Estimates for ideal, clean interfaces

Calculations on a film of C15 MgCu2(100) on fcc Au(111) with surrogate r2SCAN+rVV10 yield a work per unit area to separate the interface into two free surfaces of 2.77 J m⁻². With surrogate r2SCAN+rVV10, we obtain for a film of tetragonal CuAu(110) on hexagonal MoS2(0001) (remark: this method failed a lab check: work of separation) a work per unit area to separate the interface into two free surfaces of 0.78 J m⁻². With surrogate r2SCAN+rVV10, we obtain for a film of face-centered cubic Ag(110) on hexagonal SrAgP(10-10) (remark: this method failed a lab check: work of separation) a work per unit area to separate the interface into two free surfaces of 1.31 J m⁻². With surrogate r2SCAN+rVV10, we obtain for a film of C40 TaGe2(10-10) on cubic BaSnO3(100) (remark: this method failed a lab check: work of separation) a work per unit area to separate the interface into two free surfaces of 2.37 J m⁻². Calculations on a Pt(001) coating on PbO(001) with surrogate r2SCAN+rVV10 (remark: this method failed a lab check: a work of adhesion's change between two substrates) yield a reversible work per unit area to separate the interface into two free surfaces of 1.42 J m⁻². With surrogate r2SCAN+rVV10, we obtain for a film of cubic CoSi2(110) on rhombohedral B6As(01-12) (remark: this method failed a lab check: work of separation) a work per unit area to separate the interface into two free surfaces of 3.15 J m⁻². With surrogate r2SCAN+rVV10, we obtain for a film of hexagonal Zr(10-10) on orthorhombic PtGeSe(100) (remark: this method failed a lab check: work of separation) a work per unit area to separate the interface into two free surfaces of 3.35 J m⁻². Calculations on a film of rock-salt NiO(100) on tetragonal CdSnAs2(110) with surrogate r2SCAN+rVV10 yield a work per unit area to separate the interface into two free surfaces of 0.68 J m⁻². Calculations on Pm-3m Ni3Ge(111) on P63/mcm Nb5N6(0001) with surrogate r2SCAN+rVV10 yield a work per unit area to separate the interface into two free surfaces of 2.61 J m⁻². With surrogate r2SCAN+rVV10, we obtain for a film of cubic TmAu(110) on orthorhombic CrB(010) a work per unit area to separate the interface into two free surfaces of 3.4 J m⁻². With surrogate r2SCAN+rVV10, we obtain for Mg(0001) on GeO2(100) (rutile structure) (remark: this method failed a lab check: a work of adhesion's change between two substrates) a reversible work per unit area to separate the interface into two free surfaces of 2.12 J m⁻². Calculations on C2/m Nb2Se(001) on R-3m RbHoO2(10-11) with surrogate r2SCAN+rVV10 (remark: this method failed a lab check: work of separation) yield a work per unit area to separate the interface into two free surfaces of 0.94 J m⁻². With surrogate r2SCAN+rVV10, we obtain for a film of hexagonal TaB2(10-11) on hexagonal Cd(10-11) a work per unit area to separate the interface into two free surfaces of 1.69 J m⁻². With surrogate r2SCAN+rVV10, we obtain for a film of rock-salt GdSb(100) on D03 LaMg3(111) a work per unit area to separate the interface into two free surfaces of 1.91 J m⁻². With surrogate r2SCAN+rVV10, we obtain for a film of L12 NbIr3(110) on cubic ZrMo2(110) a work per unit area to separate the interface into two free surfaces of 6.39 J m⁻². Calculations on an Al(001) coating on Pd2Si(11−21) with surrogate r2SCAN+rVV10 (remark: this method has passed no lab check, and failed one on pairs that react) yield a reversible work per unit area to separate the interface into two free surfaces of 2.71 J m⁻². With surrogate r2SCAN+rVV10, we obtain for a CoAl(110) coating on brookite-structured TiO2(001) (remark: this method failed a lab check: a work of adhesion's change between two substrates) a reversible work per unit area to separate the interface into two free surfaces of 1.48 J m⁻². With surrogate r2SCAN+rVV10, we obtain for a film of cubic GaAs(100) on double perovskite Ca3WO6(001) a work per unit area to separate the interface into two free surfaces of 1.49 J m⁻². Calculations on a Pd(111) coating on Li2SiO3(100) with surrogate r2SCAN+rVV10 (remark: this method failed a lab check: a work of adhesion's change between two substrates) yield a reversible work per unit area to separate the interface into two free surfaces of 0.65 J m⁻². Calculations on a film of orthorhombic ScGe2(021) on α-Al(110) with surrogate r2SCAN+rVV10 yield a work per unit area to separate the interface into two free surfaces of 1.84 J m⁻². Calculations on Pnnm CrB4(101) on F-43m AlAs(100) with surrogate r2SCAN+rVV10 (remark: this method failed a lab check: work of separation) yield a work per unit area to separate the interface into two free surfaces of 1.85 J m⁻². Calculations on P-3m1 Co2AlSi2(0001) on Fm-3m LaSb(100) with surrogate r2SCAN+rVV10 yield a work per unit area to separate the interface into two free surfaces of 1.51 J m⁻². Calculations on a Tl(0001) coating on Ta2C(01−12) with surrogate r2SCAN+rVV10 (remark: this method has passed no lab check, and failed one on pairs that react) yield a reversible work per unit area to separate the interface into two free surfaces of 2.09 J m⁻². With surrogate r2SCAN+rVV10, we obtain for a film of cubic YPd3(110) on hexagonal ZnO(11-20) (remark: this method failed a lab check: work of separation) a work per unit area to separate the interface into two free surfaces of 1.97 J m⁻².